Estimated by a model fitted to DFT

Q: What does ML-predicted r2SCAN+rVV10 give for NdCd(110) [Pm-3m] with a nickel carbide (10-14) [R-3c] overlayer?
A: The W_sep is 3.4 J/m2.

Task: estimate the ML-predicted r2SCAN+rVV10 result for LiZn(100) [Fd-3m] with a zirconium dihydride (101) [I4/mmm] overlayer.
Answer: W_sep 1.7 J/m2

Q: What does ML-predicted r2SCAN+rVV10 give for yttrium monoselenide (100) [Fm-3m] with a PrMg2(100) [Fd-3m] overlayer?
A: The W_sep is 1.1 J/m2.

Q: What does ML-predicted r2SCAN+rVV10 give for hafnium monosilicide (210) [Pnma] with a niobium-germanium(100) [Pm-3n] overlayer?
A: The W_sep is 3.8 J/m2.

Q: What does ML-predicted r2SCAN+rVV10 give for Gd3GaO6(110) [Cmc2_1] with a Pd7Se2(001) [P2_1/c] overlayer (remark: this method failed a lab check: work of separation)?
A: The W_sep is 1.2 J/m2.

Q: What does ML-predicted r2SCAN+rVV10 give for nickel chloride (0001) [R-3m] with a cobalt distannide (110) [I4/mcm] overlayer (remark: this method failed a lab check: work of separation)?
A: The W_sep is 0.3 J/m2.

Task: estimate the ML-predicted r2SCAN+rVV10 result for thorium(100) [Fm-3m] with a PtAl(111) [P2_13] overlayer.
Answer: W_sep 4 J/m2

Task: estimate the ML-predicted r2SCAN+rVV10 result for P63/mmc Mg(0001) on Pmmn Ag3Sn(100).
Answer: W_sep 1.5 J/m2

Task: estimate the ML-predicted r2SCAN+rVV10 result for lead tetrafluoride (001) [I4/mmm] with a zinc diselenide (100) [Pa-3] overlayer.
Answer: W_sep 0.9 J/m2

Q: What does ML-predicted r2SCAN+rVV10 give for tungsten(110) [Im-3m] with a NbRu(111) [P4/mmm] overlayer?
A: The W_sep is 5.3 J/m2.

Q: What does ML-predicted r2SCAN+rVV10 give for ThCu2P2(0001) [P-3m1] with a chromium(110) [Im-3m] overlayer (remark: this method failed a lab check: work of separation)?
A: The W_sep is 2.8 J/m2.

Q: What does ML-predicted r2SCAN+rVV10 give for Im-3m V(110) on Pm-3n Nb3Te(100)?
A: The W_sep is 4.1 J/m2.